Values estimated by a neural network for possibly hypothetical materials (not simulated directly)

At the ML-HSE06 with spin-orbit coupling where it matters, over all directions level, Ba3C2O7 [I4/mmm] shows a m_e* of 0.8 m_e.
At the ML-r2SCAN+rVV10 level, tetragonal Ba2Sr2GeTe5 [I4, No. 79] shows a hole effective mass m_p* of 1.4 m_e.
According to ML-r2SCAN, the monoclinic C16H16N2O4Se (10-1) surface [C2/c, No. 15] has a VBM depth below vacuum of 5.4 eV.
At the ML-r2SCAN level, the tetragonal Sr2NbO4 (001) surface [I4/mmm, No. 139] shows a work function φ of 2.0 eV.
According to ML-HSE06, a chlorine substitutional on oxygen in orthorhombic YGaO3 [Pnma, No. 62] (remark: further charges may be stable) has an ε(+/0) − E_v of 5.7 eV.
At the ML-r2SCAN+U and HSE06 level, orthorhombic Rb2PdCoF6 [Immm, No. 71] shows a high-frequency dielectric constant ε_∞ of 2.6.
At the ML-r2SCAN level, monoclinic GdTaO4 [C2/c, No. 15] shows a shear modulus μ of 73 GPa.
At the ML-r2SCAN level, tetragonal Na2MnVCo2O8 [P4122, No. 91] shows a heat of formation of -1.9 eV/atom.
According to ML-r2SCAN+rVV10, a neutral copper monovacancy in monoclinic Cu2GaV3 [Cc, No. 9] (Cu-rich) has a defect formation energy of 1.4 eV.
At the ML-r2SCAN+rVV10 with HSE06 band edges level, Tl on Sb's site in Tl5Sb6S12Cl9 [P21/c] (in the growth that favours it most) (remark: further charges may be stable) shows a formation energy with the Fermi level at midgap of 0.4 eV.
According to ML-r2SCAN with HSE06's shift, amorphous strontium-germanium-selenium-sulfur (28 at.% Sr, 48 at.% Ge, 3 at.% Se and 21 at.% S) (remark: a learned potential made the glass; this method failed a lab check) has a predicted optical band gap E_g from the Tauc plot of 1.3 eV.
According to ML-r2SCAN, without spin-orbit coupling, over all directions, Ti6SnPbO16 [Immm] has a m_e* of 1.0 m_e.